| Compound | Symmetry | System | Theory | Remark | Result |
|---|---|---|---|---|---|
| MoSi2(101) on an InN(11-20) substrate | - | - | ML-r2SCAN+rVV10 with HSE06 band edges | this method failed a lab check | Schottky barrier height for electrons -0.9 eV |
| amorphous Si47Ge40Ti13 oxide | - | - | ML-r2SCAN | a learned potential made the glass | low-frequency dielectric constant 5.2 |
| Zr3TiSc2N6 | C2/m, no. 12 | - | ML-r2SCAN | - | incompressibility 250 GPa |
| Cu2GdLaGe2 (110) | P-43m, no. 215 | - | ML-r2SCAN | - | surface energy per unit area 1.2 J/m² |
| Al0.625In0.375As/In0.625Al0.25Ga0.125As heterojunction on a (001) ZnS0.0625Te0.9375 substrate | - | - | ML-HSE06+SOC | this method failed a lab check | valence band discontinuity ΔE_v (positive if higher in In0.375Al0.625As) -0.1 eV |
| Bi14Ag6Hf2Se3S27 | Fmm2, no. 42 | - | ML-r2SCAN | - | ΔH_f -0.5 eV per atom |
| La2SrSe4 | Cmcm, no. 63 | - | ML-r2SCAN+rVV10 | - | estimated E_g 1.5 eV |
| HfC on 3C-SiC(110) | - | - | ML-r2SCAN | - | interfacial energy γ 2.9 J/m² |
| SnFe6Y12 | Im-3, no. 204 | neutral tin vacancy (V_Sn), Sn-rich | ML-r2SCAN | - | ΔE_f 3.4 eV |
| amorphous Al19.9Si17.6O57.5N5 | - | - | ML-r2SCAN+rVV10 | a learned potential made the glass | energy of formation from the elements -2.9 eV per atom |
| β-In0.25Ga1.75O3/β-AlGaO3 on β-Al0.5Ga1.5O3(−201) | - | - | an ML model of a dielectric-dependent hybrid+SOC | this method failed a lab check | conduction band discontinuity ΔE_c (positive if higher in β-AlGaO3) 0.9 eV |
| BL Mn2Ga2S5 | - | - | ML-r2SCAN+rVV10 | this method failed a lab check | ideal work of separation 0.27 J/m² |